Machine-learning estimates, not calculations

We ran surrogate r²SCAN+rVV10 on Im-3m Li(111) on P6/mmm ThNi2(0001) and found that its work of separation is 2.44 J/m². We ran surrogate r²SCAN+rVV10 on a SiO$_2$(001) (I$\bar{4}$2d)/Sb$_2$TeSe$_2$(0001) stack and found that its work of separation is 0.53 J/m². When P213 PdGa(110) on Pa-3 PdAs2(110) is calculated with surrogate r²SCAN+rVV10, the work of separation is 2.08 J/m². We ran surrogate r²SCAN+rVV10 on a PdCoO$_2$(0001)/SrCu$_2$O$_2$(100) stack (remark: this method failed a lab check: work of separation) and found that its work of separation is 2.14 J/m². When Im-3m Fe(100) on I-42m Cu2CdSnTe4(001) is calculated with surrogate r²SCAN+rVV10 (remark: this method failed a lab check: work of separation), the work of separation is 2.03 J/m². When a TiSi$_2$(010) (Fddd)/cubic CuI(110) stack is calculated with surrogate r²SCAN+rVV10 (remark: this method failed a lab check: work of separation), the work of separation is 1.12 J/m². When Fdd2 Y3Ge5(010) on Pm-3m CuAu3(100) is calculated with surrogate r²SCAN+rVV10, the work of separation is 2.38 J/m². When a FeCo(110)/hexagonal CdS(11$\bar{2}$0) stack is calculated with surrogate r²SCAN+rVV10 (remark: this method failed a lab check: work of separation), the work of separation is 1.68 J/m². When P63/mmc Ru(0001) on P6/mmm BaAg5(0001) is calculated with surrogate r²SCAN+rVV10, the work of separation is 2.71 J/m². We ran surrogate r²SCAN+rVV10 on Fm-3m LuS(100) on P4/nmm LaOBr(001) (remark: this method failed a lab check: work of separation) and found that its work of separation is 0.45 J/m². When a Pb(110)/Ag$_2$BaSnS$_4$(001) stack is calculated with surrogate r²SCAN+rVV10 (remark: this method failed a lab check: work of separation), the work of separation is 0.47 J/m². We ran surrogate r²SCAN+rVV10 on a V(100)/CaZn$_2$P$_2$(10$\bar{1}$1) stack (remark: this method failed a lab check: work of separation) and found that its work of separation is 2.63 J/m². When a PtSe$_2$(0001)/Li$_3$As(0001) stack is calculated with surrogate r²SCAN+rVV10 (remark: this method failed a lab check: work of separation), the work of separation is 0.57 J/m². When a LaMg$_2$(111)/TiSi$_2$(010) (Fddd) stack is calculated with surrogate r²SCAN+rVV10, the work of separation is 2.54 J/m². We ran surrogate r²SCAN+rVV10 on Pb(111) deposited on TaSi$_2$(10$\bar{1}$1) (remark: this method has passed no lab check, and failed one on pairs that react) and found that its work of separation is 1.48 J/m². We ran surrogate r²SCAN+rVV10 on an Ir$_2$Si(100)/V(110) stack and found that its work of separation is 5.98 J/m². When a PtTe(0001)/Ti$_2$Se(010) stack is calculated with surrogate r²SCAN+rVV10, the work of separation is 1.64 J/m². We ran surrogate r²SCAN+rVV10 on a Ta(100)/PdS(001) stack (remark: this method failed a lab check: work of separation) and found that its work of separation is 4.34 J/m². When a Ta$_2$N(10$\bar{1}$0)/SiSe$_2$(110) stack is calculated with surrogate r²SCAN+rVV10 (remark: this method failed a lab check: work of separation), the work of separation is 1.33 J/m². We ran surrogate r²SCAN+rVV10 on a Nb(110)/V$_2$C(010) stack and found that its work of separation is 4.93 J/m². We ran surrogate r²SCAN+rVV10 on a ZnSiN$_2$(010)/LuNbO$_4$(010) stack and found that its work of separation is 2.3 J/m². We ran surrogate r²SCAN+rVV10 on an Au(110)/LaCuO$_3$(10$\bar{1}$4) stack and found that its work of separation is 1.42 J/m². When Cmcm ZrSi2(010) on P-3m1 MgO2H2(0001) is calculated with surrogate r²SCAN+rVV10 (remark: this method failed a lab check: work of separation), the work of separation is 0.38 J/m². We ran surrogate r²SCAN+rVV10 on P4/mmm CuAu(110) on Pm-3m TiRe(110) and found that its work of separation is 4.26 J/m². We ran surrogate r²SCAN+rVV10 on an YB$_{12}$(100)/MgAg(100) stack and found that its work of separation is 2.53 J/m². When a BeAl$_2$O$_4$(010)/BP(100) stack is calculated with surrogate r²SCAN+rVV10, the work of separation is 2.9 J/m². We ran surrogate r²SCAN+rVV10 on Au(111) deposited on Li$_3$PO$_4$(110) (remark: this method failed a lab check: a work of adhesion's change between two substrates) and found that its work of separation is 0.48 J/m². We ran surrogate r²SCAN+rVV10 on a Pb(100)/cubic LaAlO$_3$(100) stack (remark: this method failed a lab check: work of separation) and found that its work of separation is 0.79 J/m². When a TiC(100)/FeSi(100) stack is calculated with surrogate r²SCAN+rVV10 (remark: this method failed a lab check: work of separation), the work of separation is 3.9 J/m². When C2/c SnNb2O6(100) on P3221 SiO2(10-10) is calculated with surrogate r²SCAN+rVV10, the work of separation is 2.03 J/m². We ran surrogate r²SCAN+rVV10 on a LaZn$_5$(10$\bar{1}$0)/VN(100) stack and found that its work of separation is 1.7 J/m². We ran surrogate r²SCAN+rVV10 on Pt(001) deposited on ZrSi$_2$(001) (remark: this method has passed no lab check, and failed one on pairs that react) and found that its work of separation is 4.89 J/m².